ML-r2SCAN gives trigonal Hf3Fe3Co2As10Pd11 (P-3, No. 147) an electronic DOS at the Fermi energy of 0.34 per eV per atom.